Machine-learning estimates, not calculations

When Fm3̄m Au(100) on a P2₁3 CoSi(100) substrate is calculated with ML-predicted r2SCAN+rVV10, the interfacial work of separation is 2.58 J/m².

We ran ML-predicted r2SCAN+rVV10 on Cmcm CrB(111) on a P6₃/mmc WB₂(0001) substrate and found that its interfacial work of separation is 5.93 J/m².

When a film of Sc(0001) on TiO₂(110) (brookite type) is calculated with ML-predicted r2SCAN+rVV10 (remark: this method failed a lab check: a work of adhesion's change between two substrates), the interfacial work of separation is 3.55 J/m².

When I4/mcm Ta₂Ni(211) on an I4₁/a CaMoO₄(112) substrate is calculated with ML-predicted r2SCAN+rVV10 (remark: this method failed a lab check: work of separation), the interfacial work of separation is 2.1 J/m².